{"formula": "Fm-3m CaTe(100) on I-42m Zr3GeO8(001)", "xc": "ML-r2SCAN+rVV10 with HSE06 band edges", "valence offset (film less substrate) [eV]": 3.86}
{"formula": "a-ZrO2-GeO2 (molar ratio 67:33)", "xc": "ML-r2SCAN with HSE06's shift", "remark": "a learned potential made the glass; this method failed a lab check", "predicted Tauc gap [eV]": 5.16}
{"formula": "AlTi4C2Sb", "sg": "P-6m2, #187", "case": "(10-10) facet", "xc": "ML-DFT (r2SCAN)", "surface energy [J/m2]": 1.68}
{"formula": "a-SiO2–CaO–P2O5 (78.3 mol% SiO2, 15.9 mol% CaO, 5.8 mol% P2O5)", "xc": "ML-r2SCAN+rVV10", "remark": "a learned potential made the glass", "formation energy [eV/atom]": -2.96}
{"formula": "W2NCl9", "sg": "P21/c, #14", "case": "interstitial Na atom", "xc": "an ML model of the study of a defect (r2SCAN+rVV10, against HSE06's band edges, with one trapped carrier's self-interaction removed)", "remark": "further charges may be stable", "defect's formation energy in mid-gap, under the growth that favours it [eV]": -0.56}
{"formula": "Ga5P3Se3", "sg": "Pmm2, #25", "case": "Fe incorporated on the Ga sublattice", "xc": "ML-r2SCAN with HSE06 band edges", "remark": "further charges may be stable", "transition level above valence band (0/-1) [eV]": 0.68}
{"formula": "Ca7MgO8", "sg": "P3m1, #156", "xc": "ML-r2SCAN+rVV10", "static permittivity": 12.9}
{"formula": "ThTe3", "sg": "P21/m, #11", "xc": "ML-r2SCAN+D4", "bulk modulus [GPa]": 21.8}
{"formula": "YSbCr2O8", "sg": "F222, #22", "xc": "ML-hybrid DFT (HSE06)", "electronic permittivity": 4.60}
{"formula": "amorphous Fe42Co22Si26B10", "xc": "ML-DFT (r2SCAN)", "remark": "a learned potential made the glass; the modulus is about 15% above a fully relaxed glass's", "Young's modulus [GPa]": 177}
{"formula": "KZr2O2Hf", "sg": "P63/mmc, #194", "case": "(0001) facet", "xc": "ML-DFT (r2SCAN)", "surface energy [J/m2]": 0.35}
{"formula": "CsRbSnBi", "sg": "Pbcm", "case": "(100) surface", "xc": "ML-r2SCAN+rVV10", "work function [eV]": 1.57}